| Compound | Method | Remark | n-type Schottky barrier [eV] |
|---|---|---|---|
| monolayer ZrSe₂/TaSe₂ | ML-r2SCAN+rVV10 with HSE06 band edges | this method failed a lab check | 0.64 |